A fitted model's guesses for known or invented materials (not simulated directly):

When Be8Se7S (P-43m) is calculated with ML-HSEsol, the estimated E_gap is 3.54 eV. When Ca3FeMoO7 (calcium iron molybdenum oxide) (Cm) is calculated with ML-HSE06 hybrid DFT, the estimated E_gap is 1.20 eV. We ran ML-GW (G₀W₀@HSE06) on Ti2Pd2SnGe (Pm) and found that its estimated E_gap is 0.71 eV. We ran ML-HSE06 hybrid DFT on AlW4S8 (aluminum tungsten sulfide) (F-43m) and found that its estimated E_gap is 0.69 eV. We ran ML-HSE06 hybrid DFT on Sr2NiRhN (strontium nickel rhodium nitride) (P4/mmm) and found that its estimated E_gap is 0.00 eV. We ran ML-HSE06 hybrid DFT on NaMgVO4 (sodium magnesium vanadium oxide) (I-4) and found that its estimated E_gap is 5.48 eV. When Cs2Mg3SnP4 (Ibam) is calculated with ML-HSE06 hybrid DFT, the estimated E_gap is 2.02 eV. We ran ML-HSEsol on CoMg8Cd7Se8S8 (Cm) and found that its estimated E_gap is 2.61 eV. When Ba2SrMgOs2O9 (P3m1) is calculated with ML-HSE06 hybrid DFT, the estimated E_gap is 2.30 eV. When Ca3YIn12 (P4/mmm) is calculated with ML-HSE06 hybrid DFT, the estimated E_gap is 0.00 eV. When BaZrNSF (Amm2) is calculated with ML-HSE06 hybrid DFT, the estimated E_gap is 2.46 eV. We ran ML-HSE06 hybrid DFT on CaNbCdPtF13 (P4/nmm) and found that its estimated E_gap is 4.48 eV.